Estimates only: a machine-learned model predicted what each named method would give, and no value below is a calculation or measurement. Some random noise has been added.

When molybdenum in an interstitial position complexed with aluminum in an interstitial position in zincblende silicon carbide is treated with ML-estimated HSE06, the association energy (neutral pair from neutral constituents, energy released on pairing) is 2.36 eV.
System: the Ni-O pair (Ni_Al–O_i) in rhombohedral perovskite LaAlO3; functional: ML-estimated HSE06; binding energy E_b (neutral defects, energy released on pairing): 0.07 eV.
With the ML-estimated HSE06 functional, the binding energy (positive if they attract) (between neutral defects) for the Si_Ce–Hᵢ complex in fluorite ceria works out to 2.5 eV.
The E_bind (neutral pair from neutral constituents, isolated defects minus complex) for a pair made of a palladium-on-germanium substitution and a zinc interstitial defect in rutile germanium dioxide (P42/mnm, #136), according to ML-estimated HSE06, is 2.88 eV.
Turning to a nearest-neighbor Ge_Al–Co_i pair in θ-Al2O3, the ML-estimated HSE06 binding energy (positive if they attract) (between neutral defects) amounts to 1.3 eV.
For magnesium on the silicon site neighboring tin on the zirconium site in ZrSiO4 (I4_1/amd, tetragonal), ML-estimated HSE06 gives the binding energy (positive if they attract) (between neutral defects) as 0.5 eV.
The binding energy (energy cost of separating the pair) for neutral defects for the Sr_Ga-Mo_Ga complex in wurtzite gallium nitride (P6₃mc, hexagonal), according to ML-estimated HSE06, is about 1.2 eV.
